A fitted model's guesses for real and hypothetical materials:

Compound; Space group; Case; Functional; Result
SrFeNb2N4; Cmce, #64; (203) face; an ML model of the study of adsorption in HSE06+D4 (starting from r²SCAN's structures); H adsorption energy (HSE06+D4) -0.92 eV
Sc2GaN; R-3m; (01-18) surface; ML-r²SCAN; r2SCAN-calculated adsorption energy E_ads for CO -1.79 eV
ScMnBi; P-62m; (11-21) surface; ML-r²SCAN; O adsorption energy (r2SCAN) -2.67 eV
KV8NbGa26AlO5; I4mm, #107; (001) face; ML-RPBE; DFT (RPBE) adsorption energy for H* -0.13 eV